Neural-network predictions (not first-principles results)

ML-r²SCAN run on Sr₃Sc₂O₅Te (P4/mmm) finished: atomic volume = 17 Å³ per atom
ML-r2SCAN+SOC run on Tl₃TaTe₄ (Pnma) finished: r2SCAN-calculated gap including spin-orbit effects = 1.3 eV
ML-r²SCAN run on DySr₂Sn (Fm3̄m) finished: modulus of elasticity = 52 GPa
ML-r²SCAN run on PdAu₂Ga₄ (C2/m) finished: absorption cross section per particle volume (C_abs/V) for a small sphere immersed in water, 400 to 700 nm = 13 μm²/μm³
ML-r²SCAN run on NiAuGaIn (Pmmm) finished: interband contribution to ε2 at 0.75 eV = 27
ML-r²SCAN run on MgZrIn₂ (P4/mmm) finished: elastic constant C12 = 47 GPa
ML-r2SCAN+rVV10 run on RbHCl2 (I4/mcm) finished: electron effective mass along [001] = 0.4 mₑ
ML-r2SCAN with HSE06 band edges run on CuBSe2 (I-42d), interstitial H, in the growth that favours it most (remark: further charges may be stable) finished: defect formation energy of the -1 charge state for EF at the valence band edge = 2.6 eV
ML-r2SCAN+U shifted to the HSE06 gap run on HoAmO₃ (Pnma) finished: real refractive index (589 nm) = 2.2
ML-r2SCAN+SOC run on NaCa₂TbCl₈ (P2/m) finished: spin-splitting strength α in the conduction band = 0.000 eV Å
ML-r2SCAN+SOC run on C15H17NO2S (P-1) finished: r2SCAN-calculated gap including spin-orbit effects = 3.6 eV
ML-r²SCAN run on La12P2H5 (Pmm2) finished: crystallographic density Dx = 5.7 g/cm³